These calculated values have been blurred a little, so none is exact

2H-AlN, Y replacing Al next to a H interstitial by approximate HSE06 -> pairing energy (positive = bound) for (Y_Al–H_i)^{•} from Y_Al^{×} + H_i^{•} 0.98 eV
o-HfO2 in Pca21, No. 29, native O interstitial next to a native O interstitial by approximate HSE06 -> pairing energy (positive = bound) for neutral defects 0.1 eV
3C-SiC, interstitial Ge diffusion, q=+4 by approximate r2SCAN -> 3D migration barrier 3.84 eV
α-quartz GeO2, interstitial Co diffusion, q=+2, unpaired electrons: 3 by approximate HSE06 -> E_mig along [0 0 1] 0.27 eV
BN in F-43m, C on N's site next to interstitial H by approximate HSE06 -> pairing energy (positive = bound) for neutral defects 5.78 eV
diamond-cubic Si, Si-vacancy-assisted migration of Si-site Sb, q=+1 by approximate HSE06 -> 3D migration barrier 1.32 eV
zircon-type HfSiO4, interstitial Co diffusion, q=+1, unpaired electrons: 2 by approximate r2SCAN (remark: By the program's test, r2SCAN's top is a crossing of two electronic states, and not a smooth saddle) -> E_mig along [0 0 1] 0.96 eV
alpha-Al2O3, Cl replacing O next to a native O interstitial by approximate HSE06 -> transition level ε(+/-) measured from the VBM 3.61 eV
monoclinic ZrO2, Sc replacing Zr next to a H interstitial by approximate HSE06 -> transition level ε(+/0) measured from the VBM 0.88 eV
hexagonal GaN, P replacing N next to P replacing N by approximate HSE06 -> transition level ε(2+/0) measured from the VBM 1.14 eV
β-Ga2O3 in C2/m, Ge on Ga's site next to Ge on Ga's site by approximate HSE06 -> pairing energy (positive = bound) for neutral defects -0.01 eV
HfZrO4 in Pc, No. 7, W replacing Hf next to a Hf vacancy defect, ordered alloy phase by approximate HSE06 (remark: W_Hf–v_Hf can rearrange into a lower defect; v_Hf can rearrange into a lower defect; a level of W_Hf–v_Hf may be missing) -> pairing energy (positive = bound) for Fermi level in the middle of the gap 1.43 eV